Estimates, from a fitted model

ML-estimated bulk modulus [GPa]:
Gd4B2O9 is 140
DyB66 is 203
NiS2Y is 85
KEu3F10 is 66
NiRbHSO5 is 45.7
La2Fe4O9 is 137
CuBiSe2 is 49.9
Sc2BaSe4 is 58
Al4Y is 78
BaAsO4 is 59
SrTiF6 (strontium hexafluorotitanate) is 46.1
ZnSi2Sn2As3 is 67
CaCd7O12 is 123
Al0.4582Ga0.0809Nb3Te4 is 69
Cl4CsDy is 18.9
Ba0.08Sr0.92Sm2Al2O7 is 168